Cu (Fm-3m), dilute Ta solute
functional: ML-DFT (r2SCAN)
dissolution energy from the elemental solute: 1.39 eV

Rh (Fm-3m), dilute Ti solute
functional: ML-DFT (r2SCAN)
dissolution energy from the elemental solute: -2.68 eV